Estimates, from a fitted model

Moreover, K14Ge16O has an ML-estimated volume per atom of 32.7 Å³.
// KErW2O8: ML-estimated thermal conductivity λ is 3.91 W/(m K)